Machine-learning estimates, not calculations

{"compound": "film of Ag3Sn (001) [Pmmn] on AgInO2 (01-12) [R-3m]", "method": "ML-predicted r2SCAN+rVV10", "remark": "this method failed a lab check: work of separation", "separation work [J/m2]": 0.94}